These calculated values have been blurred a little, so none is exact

Within approximate HSE06, a Ga substitutional next to interstitial H in c-silicon is found to have a binding energy E_b (positive = bound) for E_F at midgap of 0.83 eV.

Within approximate HSE06, antisite Zn on the Ga sublattice next to antisite Zn on the Ga sublattice in monoclinic IGZO (InGaZnO4) [P2/m] (chemically ordered alloy) is found to have a charge-state transition level (0/1+) referenced to the VBM of 0.48 eV.

Ca replacing Hf next to S replacing O in baddeleyite-type hafnium oxide was studied in approximate HSE06, where its binding energy E_b (positive = bound) for E_F at the CBM equals 0.78 eV.

N replacing C next to interstitial O in 4H-silicon carbide was studied in approximate HSE06, where its binding energy E_b (positive = bound) for E_F at midgap equals 0.37 eV.

Within approximate HSE06, F on O's site next to a vacancy of Y in cubic Y2O3 [Ia-3] (remark: the host may rearrange around F_O–v_Y(+2); the host may rearrange around v_Y(+1)) is found to have a binding energy E_b (positive = bound) for (F(O)-V(Y))[2+] from F(O)[1+] + V(Y)[1+] of 0.99 eV.

Al replacing Ga next to P replacing N in wurtzite gallium nitride was studied in approximate HSE06, where its binding energy E_b (positive = bound) for (Al(Ga)-P(N))[0] from Al(Ga)[0] + P(N)[0] equals -0.27 eV.

Within approximate HSE06, Al replacing B next to Al replacing B in h-boron nitride [P6_3/mmc] (remark: Al_B–Al_B(0) has rearranged away from the named sites) is found to have a donor ionization energy (0/1+) of 5.07 eV.

Within approximate HSE06, migration of the Zn interstitial in bixbyite scandium oxide [Ia-3] (charge state +2) is found to have a migration barrier in all three dimensions of 1.02 eV.

S on P's site next to Te on P's site in zinc-blende GaP [F-43m] was studied in approximate HSE06 (remark: the host may rearrange around S_P–Te_P(0)), where its charge-state transition level (0/2+) referenced to the VBM equals 2.11 eV.

Within approximate HSE06, La replacing Zr next to the O vacancy in tetragonal zirconium silicate (ZrSiO4) [I4_1/amd] is found to have a binding energy E_b (positive = bound) for E_F at midgap of 1.27 eV.

Within approximate HSE06, F replacing O next to Zr replacing Ga in beta-gallium oxide is found to have a binding energy E_b (positive = bound) for E_F at the CBM of -0.75 eV.

Within approximate HSE06, F replacing O next to Si replacing Hf in monoclinic ordered Hf0.5Zr0.5O2 [Pc] (chemically ordered alloy) is found to have a binding energy E_b (positive = bound) for Fermi level at the host's own trapped hole's level of 0.2 eV.

Within approximate HSE06, O replacing S next to W replacing Mo in 2H-molybdenum disulfide [P6_3/mmc] is found to have a binding energy E_b (positive = bound) for (O(S)-W(Mo))[0] from O(S)[0] + W(Mo)[0] of -0.08 eV.

Ca on Al's site next to a vacancy of Al in wurtzite AlN [P63mc] was studied in approximate HSE06 (remark: the host may rearrange around Ca_Al–v_Al(0); Ca_Al–v_Al can rearrange into a lower defect; v_Al can rearrange into a lower defect), where its binding energy E_b (positive = bound) for neutral pair from neutral constituents equals 1.37 eV.

Within approximate HSE06, Cl replacing Te next to the Zn vacancy in cubic zinc telluride is found to have a binding energy E_b (positive = bound) for (Cl(Te)-V(Zn))[0] from Cl(Te)[1+] + V(Zn)[1-] of 0.9 eV.

Within approximate HSE06, B on Mg's site next to Ga on Mg's site in MgO [Fm-3m] (remark: B_Mg–Ga_Mg(-2) has rearranged away from the named sites) is found to have a binding energy E_b (positive = bound) for (B(Mg)-Ga(Mg))[2-] from B(Mg)[1-] + Ga(Mg)[1-] of 0.92 eV.

Si on Ga's site next to a vacancy of As in CuAu-I ordered InGaAs2 [P-4m2] (an ordered alloy) was studied in approximate HSE06, where its charge-state transition level (1+/2+) referenced to the VBM equals -0.09 eV.

Within approximate HSE06, O on Se's site next to Re on W's site in 2H-WSe2 [P63/mmc] (remark: the donor level of Re_W is probably too deep) is found to have a binding energy E_b (positive = bound) for E_F at the VBM of 0.05 eV.

The O–vacancy pair moving on the Ge sublattice in diamond-cubic germanium [Fd-3m] (charge state 0) was studied in approximate r²SCAN (remark: At the lowest form or the saddle a carrier is only weakly bound, and spreads over much of the supercell), where its migration barrier in all three dimensions equals 0.72 eV.

Migration of the Ga interstitial in monoclinic zirconia [P2_1/c] (charge state +3) was studied in approximate r²SCAN, where its E_m in the (1 0 0) plane equals 1.72 eV.

Ge replacing La next to Hf replacing La in A-lanthanum oxide was studied in approximate HSE06, where its binding energy E_b (positive = bound) for E_F at midgap equals 0.14 eV.

Within approximate HSE06, the Si vacancy next to interstitial H in α-quartz silica (remark: v_Si–H_i(-1) may not be converged) is found to have an acceptor ionization energy (1-/0) of 3.09 eV.

Migration of the B interstitial in zinc blende gallium arsenide [F-43m] (charge state -1) was studied in approximate r²SCAN, where its migration barrier in all three dimensions equals 0.65 eV.

Within approximate HSE06, P replacing Ge next to interstitial H in alpha-quartz germanium dioxide [P3_121] is found to have a binding energy E_b (positive = bound) for (P(Ge)-H(i))[2+] from P(Ge)[1+] + H(i)[1+] of -0.72 eV.